Estimates, from a fitted model

# ML-estimated Debye temperature [kelvins]; ML-estimated bulk modulus [GPa]; ML-estimated thermal conductivity k [W/(m K)]
LuGaNi, 271, 100, 16
EuAl7Au3 [R-3c], 299, 100, 17
Ir0.58Rh0.252Ni0.108Se2 [No. 205], 238, 110, 2.4
Mg2Sc2MnPd4Ru2, 288, 140, 18
Pr2Cu5Pt4, 253, 130, 29
Co7Zr3, 363, 170, 14
TaGeS2 [No. 194], 271, 80, 17
Er6FeCo4Si8, 372, 120, 4.4
BaRh2Si2, 296, 71, 23
Mn2.82Pt0.18In, 290, 90, 4.7
Pt4Co, 268, 260, 46
CaSi3, 511, 70, 18
Cr0.3Co0.7Bi, 191, 71, 3.5
YbNdAgBr3, 163, 31, 0.70
Se0.9S0.1, 153, 15, 1.1
Zr3Ge, 283, 110, 9
Sm2Co6Te2O15, 428, 140, 2.4
CrSnTe3, 181, 33, 1.2
Ge0.2Al0.8, 384, 78, 62
Sr2CaMn2As2O2, 272, 59, 2.4
B16Pd3Ta4, 556, 250, 29
Ge2SmIr2, 269, 160, 17
Zn2Pb, 171, 49, 30
Yb0.5Li6.17V2, 287, 27, 11
YIr2In7 [No. 139], 217, 90, 20
KBi0.06Sb1.94, 158, 19, 0.9
NdPdSn5, 212, 70, 17
Ir0.2Os0.8O2, 432, 290, 33
Ga2Ta, 328, 130, 14
CaGe12Pt4, 192, 110, 8
Rh0.46Ir0.54Te1.8, 224, 90, 10